Machine-learning estimates, not calculations

| Compound | Method | Interfacial work of separation [J m-2] |
|---|---|---|
| Fddd TiSi2(010)/Imm2 Cu2GeTe3(010) interface | ML-predicted r²SCAN+rVV10 | 1.54 |